ML estimates for materials that may not exist:

Calculations on amorphous Mg55Si21Ta13Al11 oxide with an ML model of a learned potential yield a density of 3.82 g/cm³.

With ML-r2SCAN+rVV10 with HSE06 band edges, we obtain for an AlN(10-10) (P6₃mc)/RbO(011) (Immm) stack an E_v(AlN) - E_v(RbO) of -3.09 eV.

With ML-r2SCAN, we obtain for CoTcP2 (space group P-6m2) a shear modulus of elasticity of 126 GPa.

With ML-r2SCANh, we obtain for FeTaTiO₆ (space group Fddd) an optical dielectric constant of 5.83.

With ML-r2SCAN, we obtain for PbBa₂Te₃ (space group Immm) an optical dielectric constant of 7.91.

With ML-r2SCAN, we obtain for Zr₂PO₂ (space group I4/mmm) a formation energy per atom of -2.68 eV per atom.

Calculations on FeS₂ (space group P4₂/ncm) with ML-r2SCAN yield an average linear thermal expansion coefficient at room temperature of 7.2 ×10⁻⁶ K⁻¹.

With ML-r2SCAN, we obtain for a (101)-oriented surface of TcMoHf (space group Imma) an OH adsorption energy using the regularized-restored SCAN (r²SCAN) functional of -2.28 eV.

Calculations on the SrTiO₃/NaₓAg₁₋ₓTaO₃ (x = 0.5) heterojunction, pseudomorphic on KTaO₃(001) with an ML model of a dielectric-dependent hybrid + spin-orbit coupling (remark: this method failed a lab check) yield an E_v(SrTiO₃) - E_v(Na₀.₅Ag₀.₅TaO₃) of -0.08 eV.

Calculations on Cu₅GeTe₇ (space group Fmm2) with ML-PBEsol + spin-orbit coupling yield a resistivity ρ at 300 K of 66 μΩ cm.

Calculations on the MoSe₂ monolayer/ZrSiTe interface with ML-r2SCAN+rVV10 yield a W_ad (unrelaxed) of 0.29 J/m2.

With ML-r2SCAN+rVV10 with HSE06 band edges, we obtain for a SrMg₂Bi₂(0001) (P-3m1)/Ag₂BaS₂(0001) (P-3m1) stack an E_v(SrMg₂Bi₂) - E_v(Ag₂BaS₂) of 1.68 eV.